# Predictions of a model fitted to DFT for materials that may not exist

ML-DFT (r2SCAN) run on VCo3Ga2 (P6/mmm, #191) finished: solar absorptance of an opaque sample = 41.5 %
ML-DFT (r2SCAN) run on Rh2Tl3 (I4/mmm, #139) finished: solar absorptance of an opaque sample = 41.4 %